Estimated by a model fitted to DFT

With ML-predicted r²SCAN+rVV10, we obtain for hexagonal Hf(0001) on a cubic K2SiF6(111) substrate (remark: this method failed a lab check: work of separation) a W_sep of 0.4 J m-2.
With ML-predicted r²SCAN+rVV10, we obtain for Fd-3m ZrMo2(111) on P-3m1 MgI2(0001) (remark: this method failed a lab check: work of separation) a W_sep of 0.6 J m-2.
Calculations on cubic DyH2(111) on an orthorhombic KO(111) substrate with ML-predicted r²SCAN+rVV10 (remark: this method failed a lab check: work of separation) yield a W_sep of 0.5 J m-2.
Calculations on hexagonal HfB2(10-11) on a tetragonal WSi2(001) substrate with ML-predicted r²SCAN+rVV10 yield a W_sep of 3.5 J m-2.
With ML-predicted r²SCAN+rVV10, we obtain for Pm-3m LaB6(111) on P63/mmc Ti2AlC(0001) a W_sep of 3.6 J m-2.
Calculations on Cmc21 Ag5SbS4(110) on R-3m Bi2Se3(0001) with ML-predicted r²SCAN+rVV10 yield a W_sep of 0.3 J m-2.
With ML-predicted r²SCAN+rVV10, we obtain for P63/mmc Sm(0001) on P63/mmc MnTe(0001) (remark: this method failed a lab check: work of separation) a W_sep of 1.4 J m-2.
Calculations on monoclinic LaTaO4(100) on a trigonal Ag2BaS2(0001) substrate with ML-predicted r²SCAN+rVV10 yield a W_sep of 0.8 J m-2.
Calculations on cubic Y2C3(100) on a cubic KF(100) substrate with ML-predicted r²SCAN+rVV10 (remark: this method failed a lab check: work of separation) yield a W_sep of 0.6 J m-2.
With ML-predicted r²SCAN+rVV10, we obtain for the Nb2C(01−12)–Cr(110) interface (remark: this method has passed no lab check, and failed one on pairs that react) a W_sep of 3.6 J m-2.
Calculations on the Ti-terminated TiB2(0001)–Fe(110) interface with ML-predicted r²SCAN+rVV10 (remark: this method has passed no lab check, and failed one on pairs that react) yield a W_sep of 5.2 J m-2.
Calculations on the TiN(110)–CuPd(110) interface with ML-predicted r²SCAN+rVV10 (remark: this method has passed no lab check, and failed one on pairs that react) yield a W_sep of 3.3 J m-2.
With ML-predicted r²SCAN+rVV10, we obtain for tetragonal YSi2(103) on a hexagonal AuSn(10-11) substrate a W_sep of 1.5 J m-2.
Calculations on tetragonal NbIr(100) on a cubic MgPd(111) substrate with ML-predicted r²SCAN+rVV10 yield a W_sep of 3.8 J m-2.
With ML-predicted r²SCAN+rVV10, we obtain for trigonal HfTe2(0001) on a cubic CuBr(110) substrate (remark: this method failed a lab check: work of separation) a W_sep of 0.2 J m-2.
With ML-predicted r²SCAN+rVV10, we obtain for cubic Si(110) on a tetragonal RbAgO(110) substrate a W_sep of 0.8 J m-2.
With ML-predicted r²SCAN+rVV10, we obtain for P63/mmc Zn(0001) on I4/mcm Zr2Si(101) a W_sep of 2.7 J m-2.
Calculations on hexagonal Nb2AlC(0001) on a tetragonal TaAs(103) substrate with ML-predicted r²SCAN+rVV10 yield a W_sep of 3.8 J m-2.
Calculations on tetragonal NbP(101) on a rhombohedral KPrO2(0001) substrate with ML-predicted r²SCAN+rVV10 (remark: this method failed a lab check: work of separation) yield a W_sep of 0.7 J m-2.
Calculations on tetragonal Hf3Si2(110) on a cubic Pd(111) substrate with ML-predicted r²SCAN+rVV10 yield a W_sep of 5.4 J m-2.
Calculations on hexagonal Be(0001) on a tetragonal VNi3(112) substrate with ML-predicted r²SCAN+rVV10 yield a W_sep of 4.6 J m-2.
With ML-predicted r²SCAN+rVV10, we obtain for cubic YAg(100) on a cubic YNi2(111) substrate a W_sep of 2.9 J m-2.
Calculations on Ni(111) on ZnGa2O4(001) (spinel structure) with ML-predicted r²SCAN+rVV10 (remark: this method failed a lab check: a work of adhesion's change between two substrates) yield a W_sep of 1.7 J m-2.
Calculations on hexagonal Ti3AlC2(0001) on an orthorhombic InS(101) substrate with ML-predicted r²SCAN+rVV10 (remark: this method failed a lab check: work of separation) yield a W_sep of 3.5 J m-2.
With ML-predicted r²SCAN+rVV10, we obtain for P-3m1 Sm2O2S(0001) on Fm-3m Li2Te(111) a W_sep of 0.6 J m-2.
Calculations on hexagonal Ru(10-11) on a cubic Mg2Sn(111) substrate with ML-predicted r²SCAN+rVV10 (remark: this method failed a lab check: work of separation) yield a W_sep of 2.4 J m-2.
With ML-predicted r²SCAN+rVV10, we obtain for hexagonal ZrTe(10-11) on an orthorhombic Ag2O3(010) substrate (remark: this method failed a lab check: work of separation) a W_sep of 9 J m-2.
Calculations on P-3m1 Ta2C(10-10) on Pnma InSbS3(001) with ML-predicted r²SCAN+rVV10 (remark: this method failed a lab check: work of separation) yield a W_sep of 3.6 J m-2.
With ML-predicted r²SCAN+rVV10, we obtain for Cmcm NbB(001) on F-43m ZnTe(110) (remark: this method failed a lab check: work of separation) a W_sep of 1.5 J m-2.
Calculations on tetragonal NbGa3(001) on a tetragonal ZrO2(101) substrate with ML-predicted r²SCAN+rVV10 (remark: this method failed a lab check: work of separation) yield a W_sep of 1 J m-2.
Calculations on tetragonal Zr3GeO8(101) on an orthorhombic CaSO4(001) substrate with ML-predicted r²SCAN+rVV10 yield a W_sep of 1.2 J m-2.
Calculations on orthorhombic MoGe2(101) on a tetragonal Nb5Se4(110) substrate with ML-predicted r²SCAN+rVV10 yield a W_sep of 1.8 J m-2.